Predictions of a model fitted to DFT for known or invented materials.

VBaTeO₆ (space group P3̄1c) by ML-r2SCAN shifted to the HSE06 gap => efficiency of an ideal solar cell 0.5 μm thick by direct absorption 2.9 %
RhLaP (space group I4₁md) by ML-r2SCAN => resistivity times mean free path along best axis 19.1 ×10⁻¹⁶ Ω m²
Zr4C3Te (space group P63/mmc) by ML-r2SCAN => reflectance (dip in reflectance) 34.5 %
MnCs₆Br₈ (space group Fm3̄m) by ML-HSE06 => predicted least direct gap 4.69 eV
KTbP₂O₇·2H₂O (space group P2₁/c), at a temperature of 300 K by ML-r2SCAN => frequency below which heat is carried (90%) 161 cm-1
GaAgCu₆ (space group P6̄m2) by ML-r2SCAN => mean interband ε2 from 800 to 2500 nm 43.1
Ni₃₁Tl₃₂ (space group Im3̄m) by ML-r2SCAN => states at Fermi level 0.468 per eV per atom
Sc2Fe3Al (space group P63/mmc) by ML-r2SCAN => permittivity at 633 nm (ε2) 21.9
Hf₃Sm₄O₁₂ (space group P1̄), neutral vacancy on the Hf sublattice, Hf-rich chemical potentials by ML-r2SCAN (remark: 4f moments left out) => change of net moment 0.71 μB
ZnCN₂ (zinc carbodiimide) (space group R3̄m) by ML-GW (G0W0@r2SCAN) => predicted least direct gap with spin-orbit coupling 5.14 eV
Ti₅Hf₅Ca₄O₂₄ (space group P1̄) by ML-r2SCAN => Poisson ratio 0.278
Tl₆Ag₁₁O₃ (space group I4/mcm) by ML-r2SCAN => volume 19.2 Å³/atom